{"formula": "AgZn2GaSe4", "sg": "I-42m", "xc": "ML-HSE06", "estimated E_gap [eV]": 1.84}
{"formula": "TlLaSe2 (thallium lanthanum selenide)", "sg": "R-3m", "xc": "ML-HSE06", "estimated E_gap [eV]": 2.12}
{"formula": "Ra4Nb2WO12 (radium niobium tungsten oxide)", "sg": "R-3m", "xc": "ML-HSE06", "estimated E_gap [eV]": 4.14}
{"formula": "Ce2SbS5Br", "sg": "P2_1/c", "xc": "ML-HSE06", "estimated E_gap [eV]": 2.79}
{"formula": "Bi2CrSO8", "sg": "Cmmm", "xc": "ML-HSE06", "estimated E_gap [eV]": 1.19}
{"formula": "Mn3SiS2F6", "sg": "C2", "xc": "ML-HSE06", "estimated E_gap [eV]": 3.95}
{"formula": "Y2ZnO4 (yttrium zinc oxide)", "sg": "Cmce", "xc": "ML-evGW0", "estimated E_gap [eV]": 4.34}
{"formula": "BaCdCu2Si2Ag2Se8", "sg": "P1", "xc": "ML-HSE06", "estimated E_gap [eV]": 1.80}
{"formula": "Ag2B2TeS3", "sg": "C2", "xc": "ML-HSE06", "estimated E_gap [eV]": 2.42}
{"formula": "Na3MnY3O8 (sodium manganese yttrium oxide)", "sg": "R-3m", "xc": "ML-HSE06", "estimated E_gap [eV]": 3.85}
{"formula": "Cr2WSe5 (chromium tungsten selenide)", "sg": "P-3", "xc": "ML-HSE06", "estimated E_gap [eV]": 0.00}
{"formula": "ordered Na1.5Li1.5As", "sg": "Cmce", "xc": "ML-HSE06", "estimated E_gap [eV]": 1.39}
{"formula": "Zn3HgCa8As4Te6", "sg": "Pm", "xc": "ML-GW (G0W0 from HSE06)", "estimated E_gap [eV]": 1.54}
{"formula": "SrNd2Te4 (strontium neodymium telluride)", "sg": "P2/m", "xc": "ML-HSE06", "remark": "4f levels left out", "estimated E_gap [eV]": 1.28}
{"formula": "InNbMoTe4", "sg": "Pbcm", "xc": "ML-HSE06", "estimated E_gap [eV]": 0.68}
{"formula": "Ca3MgTe2S2", "sg": "Cmce", "xc": "ML-G0W0 with spin-orbit coupling", "estimated E_gap [eV]": 3.02}